Surrogate-model predictions

Compound & Space group & System & Functional & Result \\
\hline
monoclinic HfO2 & - & Ta on Hf's site next to interstitial Cu & ML-HSE06 & binding energy (positive if they attract) (Ta_Hf(0) + Cu_i(-1) → Ta_Hf–Cu_i(-1)) 0.52 eV \\
hexagonal BN & - & C on N's site next to Y on B's site & estimated HSE06 & stabilization energy of the pair in C_N(0) + Y_B(0) → C_N–Y_B(0) 0.74 eV \\
wurtzite BeO & - & complex of a F atom occupying an O site and substitutional Na on the Be sublattice & estimated HSE06 & binding energy (positive if they attract) (F_O(+1) + Na_Be(0) → F_O–Na_Be(+1)) 0.99 eV \\
wurtzite AlN & - & Br at a N site next to C replacing a N atom & ML-predicted HSE06 & binding energy of the +1 complex 1.24 eV \\
wurtzite ZnO & P63mc & complex of N in place of one O atom and a F atom at an interstitial site & ML-HSE06 & fixed-charge binding energy for N_O(-1) + F_i(-1) → N_O–F_i(-2) -0.55 eV \\
HfZrO4 & Pc & P on Zr's site next to Sr on Hf's site, an ordered alloy & estimated HSE06 & energy lowering upon pairing, P_Zr(-1) + Sr_Hf(-2) → P_Zr–Sr_Hf(-3) 0.28 eV \\
bixbyite In2O3 & - & I on O's site next to P on O's site & ML-HSE06 & binding energy (positive if they attract) (I_O(+1) + P_O(+5) → I_O–P_O(+6)) -1.19 eV \\
bixbyite Sc2O3 & - & interstitial K atom adjacent to an extra Fe atom between lattice sites & ML-estimated HSE06 & Fermi-level-dependent binding energy at mid-gap -0.15 eV \\
silicon & - & Pd occupying one Si site adjacent to Sb at a site normally held by Si & ML-HSE06 & complex binding energy for total charge 0 0.56 eV \\
4H-SiC & - & S-on-Si substitution adjacent to the B-on-Si substitution & ML-predicted HSE06 & reaction energy gain for B_Si(-1) + S_Si(+1) → B_Si–S_Si(0) 0.72 eV \\
bulk 2H-WSe2 & - & first-neighbour pair formed by C on the Se sublattice and an interstitial Co atom & ML-HSE06 & binding energy (positive if they attract) (C_Se(0) + Co_i(+1) → C_Se–Co_i(+1)) 0.5 eV \\
tetragonal SnO & - & nearest-neighbor pair of Sb in place of one Sn atom and Mg replacing a Sn atom & ML-predicted HSE06 & binding energy evaluated at the valence band's top 0.07 eV \\
β-Si3N4 & - & tin on the silicon site beside iron replacing a silicon atom & ML-predicted HSE06 & neutral complex dissociation energy 0.15 eV \\
2H-WS2 & - & complex of a Fe_W substitution and interstitial Be & surrogate HSE06 & equilibrium binding energy at mid-gap 1.51 eV \\
α-Al2O3 & - & first-neighbour pair formed by the As-on-Al substitution and a vacancy on the O sublattice & ML-HSE06 & binding energy of the pair in charge state +2 1.99 eV \\
monoclinic ZrO2 & - & Y_Zr-Na_i pair & ML-predicted HSE06 & binding energy at E_F = the conduction band's bottom 0.13 eV \\
tetragonal SrTiO3 & - & single Cu interstitial adjacent to a vacancy left by a missing Ti atom & ML-HSE06 & equilibrium binding energy at mid-gap 0.87 eV \\
β-Ga2O3 & - & one B atom in place of a host Ga atom in the first coordination shell of an extra Ni atom between lattice sites & ML-HSE06 & binding energy evaluated at the host's own trapped hole's level 0.48 eV \\
rock-salt MgO & - & nitrogen atom occupying an oxygen site next to a Cl_i interstitial & ML-HSE06 & charge-neutral pair binding energy 2.42 eV \\
diamond-cubic Ge & - & vanadium interstitial next to the vanadium interstitial & surrogate HSE & association energy for vanadium$_{\mathrm{i}}^{0}$ + vanadium$_{\mathrm{i}}^{+}$ -> (vanadium$_{\mathrm{i}}$-vanadium$_{\mathrm{i}}$)$^{+}$ (isolated defects minus complex) 1.09 eV \\
zinc-blende GaAs & - & Mg_Ga-P_As pair & ML-predicted HSE06 & binding energy in the neutral charge state 0.19 eV \\
wurtzite GaN & P63mc & Al_Ga-Na_Ga complex & ML-HSE06 & binding energy for Al_Ga(0) + Na_Ga(-1) → Al_Ga–Na_Ga(-1) 0.09 eV \\
anatase (TiO2) & - & Li interstitial immediately neighbouring one Fe atom in place of a host Ti atom & estimated HSE06 & neutral-state association energy 2.44 eV \\
rutile SnO2 & - & Re on Sn's site next to W on Sn's site & ML-estimated HSE06 & binding energy when E_F lies at the valence band's top -1.91 eV \\